# Approximate values from a learned model for materials that may not exist (not first-principles results)

| compound | symmetry | method | remark | result |
|---|---|---|---|---|
| Ba3CaS4 | Cmmm, orthorhombic | ML-r²SCAN+rVV10 | - | average phonon frequency 145 1/cm |
| film of Cu(001) on rock salt-structured LiCl(001) | - | ML-r²SCAN+rVV10 | this method failed a lab check | contact angle 143 ° |
| Dy2Ti2O5Se2 | I4/mmm, tetragonal | ML-r2SCAN meta-GGA | - | phonon free energy at 1000 K -282 meV atom⁻¹ |
| BeZn2S3 | Cc, monoclinic | ML-r²SCAN+rVV10 and r²SCAN | - | largest longitudinal piezoelectric voltage constant 9 mV m/N |